Estimated by a model fitted to DFT

ML-estimated r²SCAN+rVV10 gives P6/mmm LaCu2(10-10) on I4/mmm Cs2HgO2(101) (remark: this method failed a lab check: work of separation) a work of separation of 1.8 J/m².
ML-estimated r²SCAN+rVV10 gives a cubic HfW2(111)/α-Pa(110) stack a work of separation of 5.3 J/m².
ML-estimated r²SCAN+rVV10 predicts that a cubic TbHg(110)/orthorhombic Cu3Sn(100) stack has a work of separation of 2.2 J/m².
ML-estimated r²SCAN+rVV10 gives Pm-3m ThRh3(100) on R-3c AlF3(10-14) (remark: this method failed a lab check: work of separation) a work of separation of 0.8 J/m².